Estimated by a model fitted to DFT

ML-predicted HSE06 gives a Cu atom at an interstitial site beside Mn replacing a Hf atom in monoclinic HfO2 [P21/c] (remark: shallow levels aren't counted) a ε(+3/+2) above the valence band maximum of 0.55 eV.

ML-HSE06 gives a complex of substitutional germanium on the molybdenum sublattice and scandium on the molybdenum site in molybdenite (MoS2) [P63/mmc] (remark: shallow levels aren't counted) a location of ε(-2/-3) above the valence band edge of 1.03 eV.

ML-predicted HSE06 gives carbon at an oxygen site next to a chlorine atom at an interstitial site in anatase TiO2 (remark: shallow levels aren't counted) a transition level above valence band (+7/+5) of 2.11 eV.

ML-predicted HSE06 gives O at an interstitial site with As substituting for O as its nearest neighbour in β-Ga2O3 (remark: shallow levels aren't counted) a +1/-1 charge-state transition energy above the VBM of 3.04 eV.

ML-estimated HSE06 predicts that a nearest-neighbor pair of a La atom occupying a Ga site and a Ga atom occupying an As site in zinc-blende GaAs (remark: shallow levels aren't counted) has a thermodynamic +1/0 level above the valence band of 0.22 eV.

ML-estimated HSE06 predicts that Ge substituting for Si next to B on the C sublattice in 3C-SiC (remark: shallow levels aren't counted) has a (+1/0) level measured from the valence band maximum of 0.16 eV.

ML-predicted HSE06 gives Hf on Ga's site next to W on Ga's site in wurtzite GaN (remark: shallow levels aren't counted) a +1/0 thermodynamic level (from VBM) of 3.07 eV.

ML-HSE06 predicts that a H_i interstitial beside a Na atom occupying an Al site in α-Al2O3 (remark: shallow levels aren't counted) has a transition level for -1/-3 relative to the VBM of 6.52 eV.

surrogate HSE06 predicts that B replacing a Zr atom next to substitutional Ga on the Zr sublattice in HfZrO4 [Pc] (an ordered alloy) (remark: shallow levels aren't counted) has a E(-2/-4) − E_VBM of 5.32 eV.